Estimates for ideal, clean interfaces

| Formula | Theory | Remark | Work of separation [J/m²] |
|---|---|---|---|
| Pm-3m TaIr3 (111) on P4/nmm BiOCl (001) | ML-r2SCAN+rVV10 | this method failed a lab check: work of separation | 0.53 |
| P21 Te2O5 (100) on I4/mmm Sr2TiO4 (001) | ML-r2SCAN+rVV10 | - | 0.95 |
| Cmc21 MoP2 (010) on P-31m CdAs2O6 (10-10) | ML-r2SCAN+rVV10 | this method failed a lab check: work of separation | 2.03 |
| C2/m Nb2Se (001) on Ibam Ba2ZnSb2 (010) | ML-r2SCAN+rVV10 | this method failed a lab check: work of separation | 0.7 |
| Mo (110) coating on molybdenum disilicide-structured MoSi2 (110) | ML-r2SCAN+rVV10 | this method has passed no lab check, and failed one on pairs that react | 4.73 |
| I41/amd YSi2 (001) on P63/mmc SrCuAs (10-10) | ML-r2SCAN+rVV10 | this method failed a lab check: work of separation | 1.27 |
| Fd-3m Si (100) on Ibam SiS2 (010) | ML-r2SCAN+rVV10 | - | 0.26 |
| P4/nmm ThOTe (001) on I4/mmm Ba2ZrO4 (001) | ML-r2SCAN+rVV10 | - | 0.39 |
| I4/mmm TiH2 (101) on Pnma BaCu2Se2 (100) | ML-r2SCAN+rVV10 | this method failed a lab check: work of separation | 1.33 |
| Pnma CaSnO3 (001) on R-3c InF3 (01-12) | ML-r2SCAN+rVV10 | - | 1.81 |
| P63/mmc Hf (0001) on Fm-3m BaTe (100) | ML-r2SCAN+rVV10 | this method failed a lab check: work of separation | 1.1 |
| Pm-3m FeRh (100) on Pm-3m SrTiO3 (100) | ML-r2SCAN+rVV10 | this method failed a lab check: work of separation | 2.44 |
| Pm-3m NiAl (110) on I4/mmm K2HgO2 (001) | ML-r2SCAN+rVV10 | this method failed a lab check: work of separation | 0.5 |
| Pm-3m TiRe (100) on Fm-3m ZrO2 (111) | ML-r2SCAN+rVV10 | this method failed a lab check: work of separation | 2.19 |
| P4/mmm CuAu (110) on F-43m GaAs (111)A | ML-r2SCAN+rVV10 | this method failed a lab check: work of separation | 1.47 |
| Sn (100) coating on monazite-structured LaPO4 (010) | ML-r2SCAN+rVV10 | this method failed a lab check: a work of adhesion's change between two substrates | 0.37 |
| P4/mmm TaRu (110) on P-3m1 ZrSe2 (0001) | ML-r2SCAN+rVV10 | this method failed a lab check: work of separation | 1.6 |
| P21/m Ir4Si5(001) on P63/mmc Mg(10-10) | ML-r2SCAN+rVV10 | - | 2.33 |
| Pnnm CrB4 (100) on Fm-3m Pt (100) | ML-r2SCAN+rVV10 | - | 5.17 |
| P4/mmm FePt (001) on P6/mmm NdGa2 (0001) | ML-r2SCAN+rVV10 | - | 3.91 |
| P4/mmm FePd (001) on P-3m1 Ni2In3 (01-11) | ML-r2SCAN+rVV10 | - | 3.03 |
| P63mc GaN (10-10) on F-43m YPtSb (110) | ML-r2SCAN+rVV10 | - | 1.43 |
| P63/mmc Mg (10-10) on P63/mcm Ti5Si3 (10-10) | ML-r2SCAN+rVV10 | - | 2.25 |
| P-3m1 Zr5Te6 (10-10) on Fm-3m SrF2 (111) | ML-r2SCAN+rVV10 | this method failed a lab check: work of separation | 0.56 |